Machine-learning estimates, not calculations

{"compound": "Pnma PtSi(011) on Pnnm RuSb2(010)", "method": "surrogate r2SCAN+rVV10", "remark": "this method failed a lab check: work of separation", "interfacial work of separation [J m-2]": 1.91}
{"compound": "orthorhombic hafnium pentatelluride (010) on top of cubic gallium arsenide (111)B", "method": "surrogate r2SCAN+rVV10", "remark": "this method failed a lab check: work of separation", "interfacial work of separation [J m-2]": 0.38}
{"compound": "F-43m AlSb(100) on I4/mmm Cs2HgO2(001)", "method": "surrogate r2SCAN+rVV10", "interfacial work of separation [J m-2]": 0.9}
{"compound": "full-Heusler Co2FeAl(110) on top of orthorhombic yttrium monosilicide (001)", "method": "surrogate r2SCAN+rVV10", "interfacial work of separation [J m-2]": 2.68}
{"compound": "R-3m PdCoO2(0001) on C2/c Nb2O5(100)", "method": "surrogate r2SCAN+rVV10", "remark": "this method failed a lab check: work of separation", "interfacial work of separation [J m-2]": 2.35}
{"compound": "hexagonal niobium nitride (10-10) on top of orthorhombic BaPd(111)", "method": "surrogate r2SCAN+rVV10", "interfacial work of separation [J m-2]": 1.76}
{"compound": "B2 NdCd(100) on top of B2 TbZn(100)", "method": "surrogate r2SCAN+rVV10", "interfacial work of separation [J m-2]": 2.56}
{"compound": "tetragonal molybdenum monoboride (001) on top of cubic tantalum nitride (100)", "method": "surrogate r2SCAN+rVV10", "interfacial work of separation [J m-2]": 4.56}
{"compound": "orthorhombic Pd3S(001) on top of orthorhombic perovskite neodymium gallate (100)", "method": "surrogate r2SCAN+rVV10", "remark": "this method failed a lab check: work of separation", "interfacial work of separation [J m-2]": 1.49}
{"compound": "cubic HfRu(110) on top of tetragonal cobalt distannide (110)", "method": "surrogate r2SCAN+rVV10", "interfacial work of separation [J m-2]": 2.94}
{"compound": "magnesium(0001) on a sodium tantalate (001) substrate", "method": "surrogate r2SCAN+rVV10", "remark": "this method failed a lab check: a work of adhesion's change between two substrates", "interfacial work of separation [J m-2]": 0.84}
{"compound": "monoclinic arsenic telluride (100) on top of cubic calcium sulfide (100)", "method": "surrogate r2SCAN+rVV10", "interfacial work of separation [J m-2]": 0.27}
{"compound": "strontium(001) on a niobium carbide (110) substrate", "method": "surrogate r2SCAN+rVV10", "remark": "this method has passed no lab check, and failed one on pairs that react", "interfacial work of separation [J m-2]": 2.42}
{"compound": "hexagonal tantalum disulfide (0001) on top of cubic rubidium hexachloroplumbate (111)", "method": "surrogate r2SCAN+rVV10", "remark": "this method failed a lab check: work of separation", "interfacial work of separation [J m-2]": 0.22}
{"compound": "orthorhombic nickel germanide (101) on top of fcc copper(110)", "method": "surrogate r2SCAN+rVV10", "interfacial work of separation [J m-2]": 3.19}
{"compound": "nickel(111) on a strontium orthotitanate (001) substrate", "method": "surrogate r2SCAN+rVV10", "remark": "this method failed a lab check: a work of adhesion's change between two substrates", "interfacial work of separation [J m-2]": 1.17}